BaSc$_{4}$Au$_{5}$ (space group P4/mmm)
functional: ML-r²SCAN
ε″ (interband, 1 eV): 22.4

Sm$_{4}$CrGe$_{12}$Pd$_{3}$ (space group Cm)
functional: ML-r²SCAN
ε″ (interband, 1 eV): 39.9

NiNb$_{2}$Pd$_{2}$ (space group P-3m1)
functional: ML-r²SCAN
ε″ (interband, 1 eV): 47.7

LaCa$_{3}$ (space group Pmmm)
functional: ML-r²SCAN
ε″ (interband, 1 eV): 32.3